amorphous Cu69Y31 oxide was studied in ML-r2SCAN with HSE06's shift (remark: a learned potential made the glass; this method failed a lab check), where its predicted band gap energy by the Tauc method equals 3.52 eV. Within ML-r2SCAN with HSE06's shift, Sn4Ge21Te75 glass (remark: a learned potential made the glass; this method failed a lab check) is found to have a predicted band gap energy by the Tauc method of 0.48 eV. 56ZnO·38TiO2·6GeO2 glass was studied in ML-r2SCAN with HSE06's shift (remark: a learned potential made the glass; this method failed a lab check), where its predicted band gap energy by the Tauc method equals 4.05 eV. amorphous Zr58Bi42 oxide was studied in ML-r2SCAN with HSE06's shift (remark: a learned potential made the glass; this method failed a lab check), where its predicted band gap energy by the Tauc method equals 3.70 eV.